1. orthorhombic SrNi2In3 [Cmcm, #63]: ML-DFT (r2SCAN) ωp,max 3.70 eV
2. Ti2RhGe2 [P4/mbm]: ML-DFT (r2SCAN) ωp,max 2.52 eV
3. monoclinic V7CN2 [C2, #5]: ML-DFT (r2SCAN) ωp,max 2.87 eV
4. tetragonal La2Ni3ZnAs4 [P-4m2, #115]: ML-DFT (r2SCAN) ωp,max 3.35 eV
5. orthorhombic ZrV2Si6 [C222, #21]: ML-DFT (r2SCAN) ωp,max 3.62 eV
6. tetragonal Sc8TiNb7Ru10Au2 [P4/nmm, #129]: ML-DFT (r2SCAN) ωp,max 3.54 eV
7. rhombohedral Sr5HfIn2Bi4As6Pd2 [R3m, #160]: ML-DFT (r2SCAN) ωp,max 3.06 eV
8. ScIr5PtSnB [Imm2]: ML-DFT (r2SCAN) ωp,max 4.10 eV
9. tetragonal Sn5Rh3F [I4/mcm, #140]: ML-DFT (r2SCAN) ωp,max 3.23 eV
10. orthorhombic K2Pt8Ge [Amm2, #38]: ML-DFT (r2SCAN) ωp,max 3.85 eV
11. LiZrNb4Tc2 [Immm]: ML-DFT (r2SCAN) ωp,max 5.18 eV
12. Zn8Ir2Bi3 [Cmmm]: ML-DFT (r2SCAN) ωp,max 4.99 eV
13. rhombohedral La8As3Se4S [R-3m, #166]: ML-r2SCAN+rVV10 ωp,max 3.88 eV
14. hexagonal Ba2MgSbSe5 [P6_3/mmc, #194]: ML-r2SCAN+rVV10 ωp,max 2.42 eV
15. rhombohedral Hf3In4C6 [R-3m, #166]: ML-DFT (r2SCAN) ωp,max 3.36 eV
16. hexagonal Li7Ga4Co3Ag6Sn2 [P6_3/m, #176]: ML-r2SCAN+rVV10 ωp,max 3.19 eV